These notes report only estimates from a machine-learned model of what the named methods would give, not calculations or measurements. Some random noise has been added.

Modelling a defect pair of Hf on the Al site and a La-site vacancy in rhombohedral perovskite lanthanum aluminum oxide with ML-HSE06, one finds that the E$_{bind}$ (positive if bound) for neutral pair from neutral constituents is about 3.9 eV.
The ML-HSE06 result for the binding energy (positive if they attract) (between neutral defects) of the Sr_Ge–Pt_i complex in zinc-blende Si0.5Ge0.5 (ordered alloy structure) is 3.0 eV.
The table lists the ML-r²SCAN dopant segregation energy (positive if the dopant prefers the semiconductor interior to every interface site) for one Be atom in place of a host Ge atom at the junction of Tl (hcp) and Ge(110) (remark: an idealized interface) as about -0.5 eV.
For a nearest-neighbor Sn_Si–Nb_i pair in diamond cubic Si (Fd-3m), the binding energy (neutral defects, energy cost of separating the pair) expected from ML-HSE06 is about 0.4 eV.
The association energy (neutral pair from neutral constituents, energy released on pairing) that ML-HSE06 assigns to a vanadium interstitial paired with substitutional F on the S site in 2H-MoS2 is 1.5 eV.
With exchange and correlation described by ML-HSE06, the binding energy (positive if they attract) (between neutral defects) for Nb on Ge's site next to interstitial N in zinc-blende SiGe (F-43m, an ordered alloy) is about 3.1 eV.
The ML-r²SCAN number for the segregation energy (negative when the best interface site is more stable than a site inside the semiconductor) of a single Ag interstitial at the interface of Sc (hcp) on Si(100) (remark: an idealized interface) is -2.81 eV.
The ML-HSE06 functional places the binding energy of the complex (isolated defects minus complex) for neutral pair from neutral constituents for Ti on Ge's site next to interstitial Al in diamond-cubic Ge (Fd-3m) at about 1.4 eV.
Q: What is the ML-HSE06 binding energy (positive if they attract) (between neutral defects) for the Sc_Zn–W_Zn center in monoclinic InGaZnO₄ (IGZO) (P2/m, chemically ordered alloy)? A: -0.3 eV.
For one Cl atom in an interstitial position at the interface of Si(100) with an overlayer of ScNiSi (remark: an idealized interface), we find the ML-r²SCAN minimum segregation energy (interface minus semiconductor interior, at the most favourable site) to be -4.0 eV.
As for Cd on Si's site next to Sn on Ge's site in zinc-blende SiGe (F-43m, an ordered alloy), the E_bind (neutral defects, > 0 is attractive) with ML-HSE06 comes out at 0.5 eV.
Entry for In occupying one Si site at the interface of Si(111) with an overlayer of IrO$_{2}$ (rutile type) (remark: an idealized interface): ML-r²SCAN segregation energy = -2.8 eV.
